Neural-network predictions (not first-principles results)

Calculations on V3S(101) [I-42m] with a Sr2Nb2O7(010) [Cmc21] overlayer with ML-r2SCAN+rVV10 (remark: this method failed a lab check) yield a work of separation of 1.66 J/m².

With ML-r2SCAN+rVV10 with HSE06 band edges, we obtain for Sb on the S site (SbS) in AsInS3 (space group Pnma) (at the chemical potential limit most favorable to the defect) (remark: further charges may be stable) a formation energy with Fermi level in mid gap of 1.27 eV.

With ML-r2SCAN+rVV10, we obtain for LaP(100) [Fm-3m] with a CdTe(111)A [F-43m] overlayer (remark: this method failed a lab check) a work of separation of 0.76 J/m².

Calculations on an In5KS10Si(010) slab (space group Pc) with ML-r2SCAN+rVV10 yield an ionization energy of 5.96 eV.

With ML-r2SCAN+rVV10, we obtain for amorphous Si-O-H-C (17 at.% O, 15 at.% H and 12 at.% C, balance Si, density 1.994 g/cm³) (remark: a learned potential made the glass) a Young's modulus of 76 GPa.

Calculations on Mg6PtAg2 (space group P-3m1) with ML-r²SCAN yield a plasma frequency of 6.83 eV.

Calculations on YRh5 deposited on H-terminated diamond(110) with ML-r²SCAN yield an interface energy of 0.29 J/m².

With an ML model of a learned potential, we obtain for amorphous AlMgON (31.3 at.% Al, 13.4 at.% Mg, 45.4 at.% O and 10 at.% N) a density of 2.89 g/cm³.

With ML-r²SCAN, we obtain for Ca2MnS3 (space group Pnma) a static dielectric constant of 12.7.

Calculations on MgMn2O5 (space group Cc) with ML-r²SCAN (remark: without LO-TO splitting) yield a highest zone-center phonon of 745 cm⁻¹.

With ML-r2SCAN+rVV10 with HSE06 band edges, we obtain for Te on the Sb site (TeSb) in S3Sb2 (space group C2/m) (at the chemical potential limit most favorable to the defect) (remark: further charges may be stable) a formation energy with Fermi level in mid gap of 0.49 eV.

Calculations on the (100) surface of Ba2Pt4Ge (space group P21/m) with ML-PBEsol yield a surface energy of 0.74 J/m².

With ML-r2SCAN with HSE06 band edges, we obtain for H at an interstitial site (H_{i}) in scheelite-type CaF4Zn (at the chemical potential limit most favorable to the defect) (remark: further charges may be stable) a formation energy with Fermi level in mid gap of 0.77 eV.

Calculations on a S self-interstitial (S_{i}) in CNSSi (space group P63mc) with ML-HSE06 (remark: further charges may be stable) yield a transition level above valence band (0/-1) of 2.34 eV.

Calculations on a BaCo2Zr2(111) slab (space group P4/mbm) with ML-r²SCAN yield a work function of 2.70 eV.

With ML-r²SCAN, we obtain for BiCu10InSb2Ti6 (space group Pc) an estimated band gap of 0.00 eV.

With ML-r2SCAN+rVV10, we obtain for glassy Ta₁₇.₆Si₉.₄Zr₃.₃O₆₉.₆ (remark: a learned potential made the glass) a density of 5.70 g/cm³.

With ML-r²SCAN, we obtain for Bi10La2Nb3Rh5 (space group R-3m) a plasma frequency of 2.20 eV.

Calculations on a C11H8N2S(001) slab (space group P21) with ML-r2SCAN+rVV10 yield an ionization energy of 5.24 eV.

Calculations on amorphous Se-S-Ge (30 at.% S and 29 at.% Ge, balance Se) with ML-r2SCAN+rVV10 (remark: a learned potential made the glass) yield a density of 3.47 g/cm³.

With ML-r2SCAN+rVV10, we obtain for HfSiO4(100) [I41/amd] with a CrB(010) [Cmcm] overlayer (remark: this method failed a lab check) a work of separation of 1.63 J/m².

Calculations on amorphous SiAlZrBON (27.3 at.% Si, 7.9 at.% Al, 2.8 at.% Zr, 1.6 at.% B, 32.6 at.% O and 27.8 at.% N) with ML-r2SCAN+rVV10 (remark: a learned potential made the glass) yield a Young's modulus of 154 GPa.

With ML-r2SCANh, we obtain for Cd8Mg8O15Se (space group C2) a formation energy of -1.98 eV per atom.

Calculations on the silicon–tin anti-site defect pair in Ca3Ir3SiSn18 (space group P2/m) (charge: 0) with ML-r²SCAN yield an energy to exchange two nearby atoms of -0.08 eV.